Machine-learning estimates, not calculations

Compound & Case & Functional & Remark & Result \\
\hline
silicon & N_i defect with a vacant Si site as its nearest neighbour & ML-estimated HSE06 & - & binding energy (positive if they attract) (v_Si(-1) + N_i(0) → v_Si–N_i(-1)) 2.76 eV \\
θ-Al2O3 & 1NN complex of a single Li atom replacing Al with Mg at a site normally held by Al & ML-HSE06 & shallow levels aren't counted & thermodynamic +1/0 level above the valence band 0.48 eV \\